A fitted model's guesses for possibly hypothetical materials (not simulated directly).

ML-HSE06 with spin–orbit coupling gives the In₀.₅Al₀.₁₂₅Ga₀.₃₇₅As/Ga₀.₅Al₀.₅Sb interface (substrate: InAs(001)) (remark: this method failed a lab check) a VBM of In₀.₅Al₀.₁₂₅Ga₀.₃₇₅As relative to Al₀.₅Ga₀.₅Sb of -0.32 eV.

ML-HSE06 with spin–orbit coupling predicts that In0.1875Ga0.8125Sb/In0.1875Al0.625Ga0.1875As0.25Sb0.75 on GaSb(001) (remark: this method failed a lab check) has a VBM of In₀.₁₈₇₅Ga₀.₈₁₂₅Sb relative to In₀.₁₈₇₅Al₀.₆₂₅Ga₀.₁₈₇₅As₀.₂₅Sb₀.₇₅ of 0.45 eV.